Estimates, from a fitted model

# ML-estimated band-gap energy [electron volts]; ML-estimated highest optical phonon frequency [THz]
InHg4As2.4Br3.6 = 1.7 7.23
CsEr2CuSe4 (Cmcm, no. 63) = 1.7 6.14
FeSbSe3 = 0.61 7.90
V0.98Mg0.02Cl3 = 2.1 12.0
NaZnAsS4 = 2.6 12.8
SrB3H5O8 = 7.1 90.6
Zr3MoO7 = 1.6 23.2
CdSc5S8 = 2.1 11.4
Ba2GdAlS5 (Cmc2_1, no. 36) = 3.4 13.9
Li0.75Cu0.85Zn1.25Sn0.98Se4 (I-4, no. 82) = 1.2 10.3
Cs2SeBr0.7Cl5.3 = 2.7 9.22
Ba6La2Pd4S17 = 1.3 12.2
Na2Sn2Zn3S8 = 2.8 11.6
LiSr2Mn2N3 = 1.0 21.7
Sb3MnO8 = 2.2 23.0
Dy3WO7 = 2.0 24.7
TlY(SeO3)2 = 4.2 24.8
Ba3Ga2Br0.05Cl1.95O5 (I4/mmm, no. 139) = 4.4 21.3
Ba0.9Sn0.1S (Fm-3m, no. 225) = 3.0 7.14
Ti0.42Ge0.58O2 = 3.4 26.4
YbV2GdO8 = 3.6 27.7
Al0.84In0.16P = 2.4 13.7
KTm5Te8 = 1.2 5.12
AgNb2S10Ta = 1.0 14.9